Machine-learning estimates, not calculations

{"formula": "cubic LiH(100) on top of rhombohedral Ba₃Nb₂O₈(011̄2)", "xc": "ML-estimated r²SCAN+rVV10", "ideal work of separation (W_sep) [J/m2]": 0.39}
{"formula": "hexagonal Ti₂GaN(0001) on top of hexagonal K₃As(0001)", "xc": "ML-estimated r²SCAN+rVV10", "remark": "this method failed a lab check: work of separation", "ideal work of separation (W_sep) [J/m2]": 0.95}
{"formula": "Zn(0001)/B-ended ReB₂(0001) stack", "xc": "ML-estimated r²SCAN+rVV10", "remark": "this method has passed no lab check, and failed one on pairs that react", "separation work [J/m2]": 1.21}
{"formula": "Pnma Ni2Si(001) on R-3m Sr3V2O8(0001)", "xc": "ML-estimated r²SCAN+rVV10", "remark": "this method failed a lab check: work of separation", "ideal work of separation (W_sep) [J/m2]": 1.2}
{"formula": "SiC(110) [F4̄3m] on top of cubic Cs₂ZrCl₆(110)", "xc": "ML-estimated r²SCAN+rVV10", "ideal work of separation (W_sep) [J/m2]": 0.69}
{"formula": "hexagonal Sr(0001) on top of cubic ZrN(100)", "xc": "ML-estimated r²SCAN+rVV10", "ideal work of separation (W_sep) [J/m2]": 0.99}
{"formula": "cubic YPt₃(110) on top of cubic K(100)", "xc": "ML-estimated r²SCAN+rVV10", "ideal work of separation (W_sep) [J/m2]": 1.84}
{"formula": "P63/mmc V2GaC(0001) on Ibam SiSe2(010)", "xc": "ML-estimated r²SCAN+rVV10", "remark": "this method failed a lab check: work of separation", "ideal work of separation (W_sep) [J/m2]": 2.68}
{"formula": "rhombohedral CaSnO₃(101̄4) on top of cubic MgAl₂O₄(110)", "xc": "ML-estimated r²SCAN+rVV10", "ideal work of separation (W_sep) [J/m2]": 2.07}
{"formula": "F-43m BP(110) on C2/m BaBiO3(010)", "xc": "ML-estimated r²SCAN+rVV10", "ideal work of separation (W_sep) [J/m2]": 1.98}
{"formula": "hexagonal Re(0001) on top of tetragonal Sr₄P₂O(101)", "xc": "ML-estimated r²SCAN+rVV10", "remark": "this method failed a lab check: work of separation", "ideal work of separation (W_sep) [J/m2]": 1.89}
{"formula": "rhombohedral MgTiO₃(0001) on top of rhombohedral CaPdF₆(011̄2)", "xc": "ML-estimated r²SCAN+rVV10", "ideal work of separation (W_sep) [J/m2]": 0.77}
{"formula": "P4/nmm InBi(001) on F-43m GaAs(100)", "xc": "ML-estimated r²SCAN+rVV10", "remark": "this method failed a lab check: work of separation", "ideal work of separation (W_sep) [J/m2]": 0.51}
{"formula": "cubic FeNi₃(100) on top of rhombohedral LaCuO₃(011̄2)", "xc": "ML-estimated r²SCAN+rVV10", "ideal work of separation (W_sep) [J/m2]": 4.38}
{"formula": "Ba(110)/WO₂(111) stack", "xc": "ML-estimated r²SCAN+rVV10", "remark": "this method has passed no lab check, and failed one on pairs that react", "separation work [J/m2]": 1.6}
{"formula": "cubic K₂Pt(110) on top of orthorhombic BiVO₄(010)", "xc": "ML-estimated r²SCAN+rVV10", "ideal work of separation (W_sep) [J/m2]": 0.78}
{"formula": "cubic VH₂(110) on top of hexagonal BaAgSb(101̄0)", "xc": "ML-estimated r²SCAN+rVV10", "remark": "this method failed a lab check: work of separation", "ideal work of separation (W_sep) [J/m2]": 0.93}
{"formula": "orthorhombic BaZnF₄(110) on top of trigonal Te(101̄0)", "xc": "ML-estimated r²SCAN+rVV10", "ideal work of separation (W_sep) [J/m2]": 0.27}
{"formula": "cubic LaTe(100) on top of cubic TmIn₃(100)", "xc": "ML-estimated r²SCAN+rVV10", "ideal work of separation (W_sep) [J/m2]": 1.64}
{"formula": "cubic BeSe(110) on top of tetragonal K₂PdCl₄(100)", "xc": "ML-estimated r²SCAN+rVV10", "ideal work of separation (W_sep) [J/m2]": 0.12}
{"formula": "orthorhombic AlGaN₂(010) [wurtzite (10-10)] on top of rhombohedral Y₆WO₁₂(011̄2)", "xc": "ML-estimated r²SCAN+rVV10", "ideal work of separation (W_sep) [J/m2]": 1.62}
{"formula": "tetragonal CaO₂(001) on top of SiO₂(101) [I4̄2d]", "xc": "ML-estimated r²SCAN+rVV10", "ideal work of separation (W_sep) [J/m2]": 0.7}
{"formula": "orthorhombic BiGaO₃(001) on top of hexagonal ZnO(101̄0)", "xc": "ML-estimated r²SCAN+rVV10", "ideal work of separation (W_sep) [J/m2]": 1.13}
{"formula": "trigonal Ag₂F(101̄0) on top of cubic FeRh(110)", "xc": "ML-estimated r²SCAN+rVV10", "ideal work of separation (W_sep) [J/m2]": 2.42}
{"formula": "Pm-3m RuAl(110) on Fm-3m CdF2(110)", "xc": "ML-estimated r²SCAN+rVV10", "remark": "this method failed a lab check: work of separation", "ideal work of separation (W_sep) [J/m2]": 1.47}
{"formula": "rhombohedral B₆O(0001) on top of monoclinic CaAl₄O₇(100)", "xc": "ML-estimated r²SCAN+rVV10", "ideal work of separation (W_sep) [J/m2]": 1.81}
{"formula": "cubic Pt(100) on top of trigonal BaMg₂P₂(0001)", "xc": "ML-estimated r²SCAN+rVV10", "remark": "this method failed a lab check: work of separation", "ideal work of separation (W_sep) [J/m2]": 2.75}
{"formula": "orthorhombic Y₄C₅(100) on top of hexagonal CrSb(101̄0)", "xc": "ML-estimated r²SCAN+rVV10", "ideal work of separation (W_sep) [J/m2]": 1.24}
{"formula": "cubic Ti₂C(100) on top of cubic VIr₃(100)", "xc": "ML-estimated r²SCAN+rVV10", "ideal work of separation (W_sep) [J/m2]": 5}
{"formula": "tetragonal Co₂B(101) on top of TaN(101̄1) [P6̄m2]", "xc": "ML-estimated r²SCAN+rVV10", "ideal work of separation (W_sep) [J/m2]": 4.5}
{"formula": "cubic Ag(110) on top of monoclinic Ta₂O₅(110)", "xc": "ML-estimated r²SCAN+rVV10", "remark": "this method failed a lab check: work of separation", "ideal work of separation (W_sep) [J/m2]": 0.82}
{"formula": "Pnnm CuSe2(101) on Ima2 Ba2In2O5(100)", "xc": "ML-estimated r²SCAN+rVV10", "remark": "this method failed a lab check: work of separation", "ideal work of separation (W_sep) [J/m2]": 1.26}